Values estimated by a neural network (not simulated directly).

crystal, theory, remark, electron barrier [eV]
4H-SiC with an Al₀.₆Y₀.₄O₁.₅ overlayer, ML-r²SCAN with hybrid band edges, a learned potential made the glass; this method failed a lab check, 0.78
GaN with a Si₀.₁Hf₀.₉O₂ overlayer, ML-r²SCAN with hybrid band edges, a learned potential made the glass; this method failed a lab check, 2.10
amorphous Ga0.8La0.2O1.5 on GaN, ML-r²SCAN with hybrid band edges, a learned potential made the glass; this method failed a lab check, 0.79
4H-SiC with a Hf₀.₅Zr₀.₅O₁.₄₅N₀.₃₆ overlayer, ML-r²SCAN with hybrid band edges, a learned potential made the glass; this method failed a lab check, 0.05
InP with a Hf₀.₆Al₀.₄O₁.₈ overlayer, ML-r²SCAN with hybrid band edges, a learned potential made the glass; this method failed a lab check, 2.86
single-layer WS₂ with a Zr₀.₄Ti₀.₆O₂ overlayer, ML-r²SCAN with hybrid band edges, a learned potential made the glass; this method failed a lab check, 0.41
GaN with a Ca₂B₂O₅ overlayer, ML-r²SCAN with hybrid band edges, a learned potential made the glass; this method failed a lab check, 2.64
single-layer WSe₂ with a Si₀.₆Sc₀.₄O₁.₈ overlayer, ML-r²SCAN with hybrid band edges, a learned potential made the glass; this method failed a lab check, 1.89
GaAs with a Zr₀.₄Si₀.₆O₂ overlayer, ML-r²SCAN with hybrid band edges, a learned potential made the glass; this method failed a lab check, 2.75
GaN with an ErGdO₃ overlayer, ML-r²SCAN with hybrid band edges, a learned potential made the glass; this method failed a lab check; 4f levels left out, 1.35
4H-SiC with a Zr₂Ta₂O₉ overlayer, ML-r²SCAN with hybrid band edges, a learned potential made the glass; this method failed a lab check, 0.32
single-layer MoS₂ with a Si₀.₉Al₀.₁O₁.₉₅ overlayer, ML-r²SCAN with hybrid band edges, a learned potential made the glass; this method failed a lab check, 3.09